Machine-learning estimates, not calculations

Within ML-estimated HSE06 hybrid DFT, a Sb_Ga-As_O pair in beta-gallium sesquioxide in C2/m (remark: shallow levels aren't counted) is found to have a transition level ε(5+/3+) measured from the VBM of 1.13 eV.
Within ML-predicted HSE06 hybrid DFT, W on Hf's site next to interstitial Li in HfO2 in Pca21 is found to have an association energy for Fermi level at the host's own trapped hole's level (> 0 is attractive) of 0.04 eV.
Within estimated r2SCAN meta-GGA, Hf_i migration in 4H-carborundum in P6_3mc (q=+1) is found to have a migration barrier of 2.13 eV.
Within ML-HSE06 hybrid DFT, a C_O-As_Al pair in alpha-aluminum(III) oxide in R-3c is found to have an association energy for (As_Al-C_O)^- formed from As_Al^0 + C_O^- (> 0 is attractive) of 2.03 eV.
Within surrogate HSE06 hybrid DFT, an In_Zr-Ga_Zr pair in monoclinic zirconium(IV) oxide is found to have an association energy for (Ga_Zr-In_Zr)^2- formed from Ga_Zr^- + In_Zr^- (> 0 is attractive) of -0.02 eV.
Diffusion of Ga-site Fe via Ga vacancies in wurtzite gallium mononitride in P6_3mc (q=-4) was studied in ML-estimated HSE06 hybrid DFT, where its migration barrier equals 2.08 eV.
Within ML-estimated HSE06 hybrid DFT, Cl on C's site next to interstitial H in C in Fd-3m is found to have an association energy for (Cl_C-H_i)^+ formed from Cl_C^+ + H_i^0 (> 0 is attractive) of 3.45 eV.
A Mg_Hf-Fe_Zr pair in hafnium zirconate in Pc (an ordered alloy) was studied in surrogate HSE06 hybrid DFT (remark: shallow levels aren't counted), where its transition level ε(4-/5-) measured from the VBM equals 5.54 eV.